Estimated by a model fitted to DFT

formula; theory; remark; work per unit area to separate the interface into two free surfaces [J/m^2]
Ru2Si (001) on top of Au2O3 (010); ML-r2SCAN+rVV10; this method failed a lab check: work of separation; 3.65